Formula & Symmetry & Functional & (ρλ)_max (worst transport axis) [×10⁻¹⁶ Ω m²] \\
\hline
CsPd4S2 & Cmmm & ML-r2SCAN & 73 \\
As4Ir4Pd & P-1 & ML-r2SCAN & 35.8 \\
Ag4Ba3In4 & Immm & ML-r2SCAN & 30.0 \\
Ag3AuZr4 & P4mm & ML-r2SCAN & 19.7 \\
C9Hf18MgN6Pa5 & R3m & ML-r2SCAN & 63 \\
As2IrLa6Se3 & C2/m & ML-r²SCAN+rVV10 & 55 \\
Cu2La3Si6W8Y & P-4m2 & ML-r2SCAN & 61 \\
Al4PdY & R3m & ML-r2SCAN & 31.4 \\
Pt9Ag2Sc & P4/mmm & ML-r2SCAN & 11.7 \\
HoLa5Mn6Sn6Zn & R3 & ML-r2SCAN & 90 \\
Ga11LaNi & C2/m & ML-r2SCAN & 16.6 \\
LaMg9Sn2 & P4/mmm & ML-r2SCAN & 23.3 \\
Ag2Al3Sr2 & C2/m & ML-r2SCAN & 25.0 \\
AuCa7Pd5SbZn4 & Immm & ML-r2SCAN & 45.7 \\
La3Mg4Si4 & Immm & ML-r2SCAN & 49.0 \\
Al7Sr6 & Cm & ML-r2SCAN & 76 \\
Ag2K4P3Pt3Ti8 & R3m & ML-r2SCAN & 277 \\
AgAl4Pd2Rh3 & P-1 & ML-r2SCAN & 19.3 \\
AuSiSn & P3m1 & ML-r2SCAN & 13.8 \\
Cu3S2Se & Imm2 & ML-r2SCAN & 12.6 \\
AlCuLa3 & Cmmm & ML-r2SCAN & 30.7 \\
Al4Ca6In3Pt5Y2 & P-4m2 & ML-r2SCAN & 55 \\
Co4Si2NiB & P4/mbm & ML-r2SCAN & 29.9 \\
Au2CuZn6 & Immm & ML-r2SCAN & 11.1 \\
Al5LaNi2 & Immm & ML-r2SCAN & 18.8 \\
PdSn4Ti & Cmmm & ML-r2SCAN & 31.8 \\
Co4Ge4Ho3 & Immm & ML-r2SCAN & 39.7 \\
Ge5SiTa11 & Cm & ML-r2SCAN & 28.5 \\
Ga6Ti5 & C2/m & ML-r2SCAN & 35.5 \\
TaCoU & Pnma & ML-r2SCAN & 24.4 \\
Na2AgC & P63/mmc & ML-r2SCAN & 148 \\
B2RuSr & Pnma & ML-r2SCAN & 61 \\